CuGe3Te4 (Pmmm) by ML-r2SCAN+rVV10 -> formation energy 0.02 eV per atom
Li3B2 (R-3m) by ML-r2SCAN, quasi-harmonic to first order -> mean linear thermal expansion at 300 K by r2SCAN 26.4 10⁻⁶/K
V3NbRbS9(0 1 0) surface (Cc), from the bulk band edges by ML-r2SCAN+rVV10 -> ionization potential 5.53 eV
amorphous Hf60Ba35Al5 oxynitride with 34% N by ML-r2SCAN+rVV10 (remark: a learned potential made the glass) -> Young's modulus 84 GPa
In0.25Ga0.75As0.4375P0.5625/Al0.6875In0.3125P heterostructure, coherently strained to (001)-oriented GaAs by ML-HSE06 + SOC (remark: this method failed a lab check) -> hole barrier from the first layer into the second 0.58 eV
Al2Ga5Mg4 (P2/m) by ML-DFT-r2SCAN -> bulk modulus 58 GPa
As50Sb13Se37 glass by ML-r2SCAN+D3 (remark: a learned potential made the glass) -> formation energy 0.02 eV/atom
PbTiO3/SrTi0.5Sn0.5O3 heterostructure, coherently strained to (001)-oriented SrHfO3 by an ML model of a dielectric-dependent hybrid + SOC (remark: this method failed a lab check) -> electron barrier from the first layer into the second 1.24 eV
Ga6In7CdZn16Ca42 (P21/m) by ML-DFT-r2SCAN -> formation energy -0.35 eV per atom
TiGa10Tl8Cs2Ge9O40 (P-4) by ML-DFT-HSE06 -> static dielectric constant 13.2
monoclinic NaVO5P by ML-DFT-r2SCAN -> bulk modulus 99 GPa
Rb14Ti7CrCl45 (P-4b2) by ML-DFT-HSE06 -> predicted band gap 3.13 eV